Formula	Symmetry	Case	Method	Remark	Result
CCr₂Pt	P6₃/mmc	Pt vacancy (V(Pt)) diffusion, path: the easiest	ML-r²SCAN on a learned potential's paths	-	migration barrier 1.59 eV
amorphous Si₀.₆₆N₀.₀₈H₀.₂₆ (mass density 1.981 g cm⁻³)	-	-	ML-r²SCAN+rVV10	a learned potential made the glass	Young's modulus 73 GPa
amorphous Si40Sb15S45	-	-	ML-r²SCAN+D3	a learned potential made the glass	formation energy -0.32 eV/atom
B₂MnTi	P4/mmm	-	ML-r²SCAN	-	formation energy -0.71 eV/atom
AuNV₃	Cmmm	-	ML-r²SCAN	-	phonon-limited resistivity at 300 K 67 μΩ cm
Bi4Al6SO16	I-4	-	ML-r²SCAN	-	hole mass 9.2 m_e
amorphous Fe64Zn36 oxide	-	-	ML-r²SCAN with HSE06's shift	a learned potential made the glass; this method failed a lab check	estimated Tauc gap 3.53 eV
Cs₂Mn(NO₄)₂·6H₂O (102̄)	P2₁/c	from the bulk band edges	ML-HSE	-	ionization energy 6.70 eV
AgCu₃Ga₄La₂	P4̄m2	-	ML-r²SCAN	-	shear modulus 37.1 GPa
Sb₂SeTl₈	Immm	-	ML-r²SCAN+rVV10	-	estimated band gap 0.00 eV
monolayer GaS on HfN(100)	-	-	ML-r²SCAN+rVV10 with HSE06 band edges	this method failed a lab check	electron barrier 0.57 eV
KLi₂PTe₄ (100)	I4̄2m	from the bulk band edges	ML-HSE	-	ionization energy 5.66 eV
MgZnPt2N4	Immm	N on Pt's site	ML-r²SCAN with HSE06 band edges	further charges may be stable	transition level above valence band (0/-1) 0.56 eV
GeO₆Si₂	C2/c	H at an interstitial site (Hᵢ), defect formation energy minimized over growth conditions	ML-r²SCAN with HSE06 band edges	further charges may be stable	formation energy with Fermi level in mid gap 1.00 eV
monolayer α-In₂Se₃ (octahedral In down)/IrO₂(110)	-	-	ML-r²SCAN+rVV10	-	unrelaxed work of separation 0.96 J/m²
SrGe₀.₇₅Hf₀.₂₅O₃/KSb₀.₇₅Ta₀.₂₅O₃ heterostructure grown on PrScO₃(001)	-	-	an ML model of a dielectric-dependent hybrid+SOC	this method failed a lab check	hole barrier from the first layer into the second 0.49 eV
InAs/In₀.₈₇₅Ga₀.₁₂₅As₀.₈₁₂₅Sb₀.₁₈₇₅ heterostructure grown on In₀.₅₄Al₀.₄₆As(001)	-	-	ML-HSE06+SOC	this method failed a lab check	electron barrier from the first layer into the second 0.06 eV
Ba6La10Ge5Se11S2	P321	-	ML-HSE	-	estimated band gap 0.24 eV
GaMgPrS₄	I4̄c2	-	ML-HSE	-	static dielectric constant 13.5
AmS₂Tl	R3̄m	neutral S vacancy (V(S)), under sulfur-rich conditions	ML-r²SCAN	-	formation energy 2.59 eV
amorphous P₃₉Bi₂₉S₁₉Ga₁₃	-	-	ML-r²SCAN+rVV10	a learned potential made the glass	formation energy -0.17 eV/atom
La8Zr7SiN16F8	Pna21	-	ML-HSE	-	electronic permittivity 5.88
AsIrRh₂ (011)	Pmn2₁	-	ML-r²SCAN	-	surface energy 1.75 J/m2
C₁₈H₁₂Ce₂S₂	C2	-	ML-r²SCAN+rVV10	-	mean electron effective mass 35 m_e
Ga₀.₈₁₂₅In₀.₁₈₇₅N/In₀.₁₂₅Al₀.₅Ga₀.₃₇₅N heterostructure grown on In₀.₁₈₇₅Al₀.₈₁₂₅N(0001)	-	-	ML-HSE06+SOC	this method failed a lab check	hole barrier from the first layer into the second 0.41 eV
Cu₂S₃Ti (101̄)	C2/m	-	ML-r²SCAN	-	ionization energy 5.37 eV
Al₃DyPd₈Sn₄ (110)	Pm3̄m	-	ML-RPBE	-	adsorption energy of O by RPBE -0.63 eV
amorphous Ta₂O₅-BaO-TeO₂-SiO₂ (molar ratio 31.6:56.6:6.6:5.3)	-	-	ML-r²SCAN+rVV10	a learned potential made the glass	Young's modulus 54 GPa
Cs2NaTiF6	C2/m	-	ML-r²SCAN+U	-	hole mass 46 m_e
AgAl₂Ni (111)	P4/mmm	-	ML-r²SCAN	-	work function 4.56 eV
Fr₂H₈O₅S₅Sb₂	P2₁	antimony–hydrogen anti-site defect pair, charge: 0	ML-r²SCAN	-	energy to exchange two nearby atoms 1.87 eV
amorphous Ge₅₅Se₂₉As₁₆	-	-	ML-r²SCAN+rVV10	a learned potential made the glass	formation energy 0.01 eV/atom